Estimated by a model fitted to DFT

| compound | theory | remark | work of separation [J/m²] |
|---|---|---|---|
| rhombohedral UO₂F₂(0001) grown on cubic C(111) | estimated r²SCAN+rVV10 | - | 1.09 |
| orthorhombic AlGaN₂(010) [wurtzite (10-10)] grown on orthorhombic MgSiN₂(100) | estimated r²SCAN+rVV10 | - | 4.06 |
| F-43m GaP(100) on F-43m GaAs(100) | estimated r²SCAN+rVV10 | - | 2.56 |
| hexagonal TaB₂(0001) grown on A15 W(111) | estimated r²SCAN+rVV10 | - | 5.7 |
| cubic CoSi(100) grown on hexagonal TaB₂(10-12) | estimated r²SCAN+rVV10 | - | 3.73 |
| cubic ZnGa₂O₄(100) grown on rhombohedral KSmS₂(10-14) | estimated r²SCAN+rVV10 | - | 1.24 |
| tetragonal TaP(103) grown on Mn5Si3-type Ti₅Si₃(10-10) | estimated r²SCAN+rVV10 | - | 3.79 |
| cubic TiC(100) grown on cubic HfN(100) | estimated r²SCAN+rVV10 | - | 4.8 |
| tetragonal TiGa₃(101) grown on tetragonal Cu₂CdSiTe₄(110) | estimated r²SCAN+rVV10 | this method failed a lab check: work of separation | 1.32 |
| orthorhombic Ru₄Si₃(001) grown on α-Li₃N(10-10) | estimated r²SCAN+rVV10 | this method failed a lab check: work of separation | 1.69 |
| H-phase Ti₂AlN(0001) grown on tetragonal TiAlN₂(001) [rock salt (100)] | estimated r²SCAN+rVV10 | - | 3.2 |
| Pd(111) on Ga2O3(11−20) (corundum structure) | estimated r²SCAN+rVV10 | this method failed a lab check: a work of adhesion's change between two substrates | 1.49 |